La6Cr9Ga5Sn10 (P1, triclinic)
functional: ML-r²SCAN
magnetisation: 0.012 T

BaRuGa3 (Pm-3m, cubic)
functional: ML-r²SCAN+rVV10
magnetisation: 0.061 T